A fitted model's guesses for real and hypothetical materials (not simulated directly):

Sb(0001)/Sr-terminated SrZrO3(101) (orthorhombic perovskite structure)
functional: ML-r²SCAN+rVV10 with HSE06 band edges
electron barrier: 3.15 eV

V(110) on SrO(001) (rock salt structure)
functional: ML-r²SCAN+rVV10 with HSE06 band edges
electron barrier: 0.69 eV

CuZn(110)/WO3(010) (monoclinic tungsten trioxide structure)
functional: ML-r²SCAN+rVV10 with HSE06 band edges
electron barrier: 0.02 eV

Fe(110)/BaO(001) (rock salt structure)
functional: ML-r²SCAN+rVV10 with HSE06 band edges
electron barrier: 0.68 eV

Ir(001)/KCl(001) (rock salt structure)
functional: ML-r²SCAN+rVV10 with HSE06 band edges
electron barrier: 3.19 eV

Ir(001)/LaAlO3(10−14) (rhombohedral perovskite structure)
functional: ML-r²SCAN+rVV10 with HSE06 band edges
electron barrier: 2.16 eV

Ba(110)/LaAlO3(10−10) (rhombohedral perovskite structure)
functional: ML-r²SCAN+rVV10 with HSE06 band edges
electron barrier: 0.73 eV

La(111)/ZrO2(001) (tetragonal zirconia structure)
functional: ML-r²SCAN+rVV10 with HSE06 band edges
electron barrier: 0.85 eV

Cd(0001) on Mg2SiO4(100) (olivine structure)
functional: ML-r²SCAN+rVV10 with HSE06 band edges
electron barrier: 3.17 eV

Mg(0001) on AlF3(01−12) (rhombohedral trifluoride structure)
functional: ML-r²SCAN+rVV10 with HSE06 band edges
electron barrier: 1.95 eV

Ir(111)/LiCl(001) (rock salt structure)
functional: ML-r²SCAN+rVV10 with HSE06 band edges
electron barrier: 4.62 eV

Pt3Sn(111)/Sc2O3(110) (bixbyite structure)
functional: ML-r²SCAN+rVV10 with HSE06 band edges
electron barrier: 2.86 eV

Ru(0001)/LaInO3(100) (orthorhombic perovskite structure)
functional: ML-r²SCAN+rVV10 with HSE06 band edges
electron barrier: 1.50 eV

Os(0001)/YAlO3(100) (orthorhombic perovskite structure)
functional: ML-r²SCAN+rVV10 with HSE06 band edges
electron barrier: 3.53 eV

Mo(110)/ZrO2(111) (baddeleyite structure)
functional: ML-r²SCAN+rVV10 with HSE06 band edges
electron barrier: 1.21 eV

CuZn(110)/PbWO4(101) (scheelite structure)
functional: ML-r²SCAN+rVV10 with HSE06 band edges
electron barrier: 1.96 eV

In(101)/Ga2O3(11−20) (corundum structure)
functional: ML-r²SCAN+rVV10 with HSE06 band edges
electron barrier: 0.35 eV

Pd(111)/Si3N4(0001) (β-silicon nitride structure)
functional: ML-r²SCAN+rVV10 with HSE06 band edges
electron barrier: 4.22 eV

In(101)/Sc2Si2O7(111) (thortveitite structure)
functional: ML-r²SCAN+rVV10 with HSE06 band edges
electron barrier: 1.91 eV

Cu3Au(111)/LiYF4(112) (scheelite structure)
functional: ML-r²SCAN+rVV10 with HSE06 band edges
electron barrier: 4.36 eV

Sr(001) on Al2O3(01−12) (corundum structure)
functional: ML-r²SCAN+rVV10 with HSE06 band edges
electron barrier: 2.77 eV

Cu3Au(111)/GeO2(101) (rutile structure)
functional: ML-r²SCAN+rVV10 with HSE06 band edges
electron barrier: 0.64 eV

Pb(111) on SiO2(001) (α-cristobalite structure)
functional: ML-r²SCAN+rVV10 with HSE06 band edges
electron barrier: 3.27 eV

Cu(001)/CaZrO3(001) (orthorhombic perovskite structure)
functional: ML-r²SCAN+rVV10 with HSE06 band edges
electron barrier: 1.81 eV